Machine-learning estimates, not calculations

Compound & Space group & Case & Method & Remark & Result \\
\hline
β-Si3N4 & P63/m & nearest-neighbor pair of Te in place of one N atom and substitutional Fe on the Si sublattice & estimated HSE06 & shallow levels aren't counted & transition level for +3/+1 relative to the VBM 0.21 eV \\
zinc-blende ZnS & - & Al_Zn–V_Zn complex, q = -1 & ML-estimated r2SCAN & - & diffusion barrier 1.63 eV \\
2H-MoS2 & - & Si on Mo's site next to Y on Mo's site & ML-estimated HSE06 & - & binding energy (positive if they attract) (between neutral defects) 0.64 eV \\
α-quartz GeO2 & P3121 & Ni on Ge's site next to Zn on Ge's site & ML-HSE06 & shallow levels aren't counted & -1/-2 level, VBM-referenced 2.87 eV \\
bixbyite Sc2O3 & - & 1NN complex of Si occupying one O site with one Sn atom in place of a host Sc atom & ML-estimated HSE06 & - & binding energy associated with Si_O(+2) + Sn_Sc(+1) → Si_O–Sn_Sc(+3) 0.46 eV \\
AlAs & F-43m & mobile interstitial Sb in the 0 charge state, zinc-blende & ML-r2SCAN & - & hopping barrier for long-range diffusion 0.98 eV \\
4H-SiC & - & missing C atom paired with interstitial F & surrogate HSE06 & - & binding energy of the pair in charge state -1 1.97 eV \\
anatase (TiO2) & - & Ca on the Ti sublattice and a single Y atom replacing Ti side by side & ML-estimated HSE06 & shallow levels aren't counted & -1/-3 thermodynamic level (from VBM) 1.4 eV \\
α-Al2O3 & - & nearest-neighbour pair of the O-on-Al substitution and substitutional F on the O site & surrogate HSE06 & shallow levels aren't counted & ε(0/-1) above the valence band maximum 4.5 eV \\
polar orthorhombic HfO2 & - & P_int, q = +3 & ML-predicted HSE06 & - & diffusion barrier 1.52 eV \\
orthorhombic Si2N2O & - & N on O's site next to interstitial Cu & ML-estimated HSE06 & - & binding energy for E_F pinned at the valence band's top 0.31 eV \\
cubic Y2O3 & Ia-3 & Se_O-Si_Y complex & ML-estimated HSE06 & - & fixed-charge binding energy (q = -2) 1.35 eV \\
2H-WSe2 & - & Be substituting for W and Nb occupying one W site on neighbouring sites & surrogate HSE06 & shallow levels aren't counted & 0/-1 level below the conduction band minimum 1.24 eV \\
GaSb & F-43m & Sn atom at an interstitial site in charge state +2, zinc-blende & ML-predicted HSE06 & - & migration barrier 1.22 eV \\
hexagonal La2O3 & - & Ca on La's site next to Te on O's site & ML-estimated HSE06 & shallow levels aren't counted & thermodynamic charge transition level (+1/-1) from the valence band 2.11 eV \\
rhombohedral LaAlO3 & - & Sr on the La sublattice directly beside B on the La sublattice & ML-HSE06 & - & pair binding energy for a Fermi level at the valence band's top 0.55 eV \\
α-quartz SiO2 & No. 154 & interstitial vanadium diffusion, q = 0 & surrogate HSE06 & - & migration barrier 0.49 eV \\
YF3 & Pnma & Re interstitial, q = +3, orthorhombic & ML-estimated HSE06 & - & diffusion barrier 2.06 eV \\
cubic BAs & F-43m & nearest-neighbour pair of Ca on the B sublattice and Si occupying one As site & ML-HSE06 & - & binding energy (positive if they attract) (Fermi level at the valence band's top) 1.06 eV \\
monoclinic ZrO2 & - & nearest-neighbor pair of tin replacing a zirconium atom and manganese on the zirconium site & ML-HSE06 & shallow levels aren't counted & +2/+1 level relative to the VBM 0.59 eV \\
InGaZnO4 & P2/m & Ge on Zn's site next to W on Ga's site, an ordered alloy & ML-estimated HSE06 & shallow levels aren't counted & transition level above valence band (+3/+2) 2.84 eV \\
bulk 2H-WS2 & - & substitutional nitrogen on the sulfur sublattice paired with a fluorine interstitial & ML-HSE06 & - & energy gain upon N_S(0) + F_i(-1) → N_S–F_i(-1) 0.23 eV \\
diamond & - & interstitial Ni with the N-on-C substitution as its nearest neighbour & estimated HSE06 & - & binding energy (positive if they attract) (between neutral defects) 2.05 eV \\
wurtzite GaN & - & first-neighbour pair formed by Zn occupying one Ga site and substitutional Cu on the Ga site & estimated HSE06 & - & binding energy (positive if they attract) (Cu_Ga(0) + Zn_Ga(-1) → Cu_Ga–Zn_Ga(-1)) 0.19 eV \\